Machine-learning estimates, not calculations

cubic Pd₃Sn(111) covered by AlB2-type YbSi₂(10-11)
functional: ML-r²SCAN+rVV10
work of separation: 2.31 J/m²

cubic AuZn(111) covered by cubic CoSi₂(111)
functional: ML-r²SCAN+rVV10
work of separation: 2.2 J/m²

trigonal BiPO₄(0001) covered by FeB-type ZrGe(001)
functional: ML-r²SCAN+rVV10
remark: this method failed a lab check: work of separation
work of separation: 1.59 J/m²

cubic SrS(100) covered by rutile-type CoF₂(100)
functional: ML-r²SCAN+rVV10
work of separation: 0.7 J/m²

P4/mbm Mo3B2(201) on Fm-3m GeTe(100)
functional: ML-r²SCAN+rVV10
remark: this method failed a lab check: work of separation
work of separation: 2.18 J/m²

cubic Nb₃Sn(100) covered by tetragonal HfH₂(101)
functional: ML-r²SCAN+rVV10
work of separation: 2.54 J/m²

TaN(10-11) [P-62m] covered by MAX-phase V₂GaC(0001)
functional: ML-r²SCAN+rVV10
work of separation: 4.36 J/m²

monoclinic SrAl₄O₇(110) covered by orthorhombic CuSe₂(010)
functional: ML-r²SCAN+rVV10
remark: this method failed a lab check: work of separation
work of separation: 0.66 J/m²